Neural-network predictions for known or invented materials

Q: What does ML-r2SCAN give for a (101) slab of Fe5Ga2Si (space group I4/mmm, #139)?
A: The surface energy is 1.80 J/m².

Q: What does ML-r2SCAN give for a (110) slab of Ag2Se3Si (space group Cc, #9)?
A: The surface energy is 0.27 J/m².

Task: estimate the ML-r2SCAN result for a (100) slab of H6LiNa2Y (space group Fm-3m, #225).
Answer: surface energy 0.37 J/m²

Task: estimate the ML-r2SCAN result for a (10-11) slab of Cs3H6KTl2 (space group P-3m1, #164).
Answer: surface energy 0.16 J/m²